crystal; theory; remark; interfacial work of separation [J/m^2]
interface between Sc (0001) and LiCl (110); ML-r2SCAN+rVV10; this method failed a lab check; 0.81
interface between Hf (0001) and MoSi₂ (001); ML-r2SCAN+rVV10; this method failed a lab check; 4.38